Crystal & Symmetry & Functional & Average imaginary part of the interband relative permittivity (800–2500 nm) \\
\hline
Mg4P3 & R-3m & ML-DFT (r2SCAN) & 6.0 \\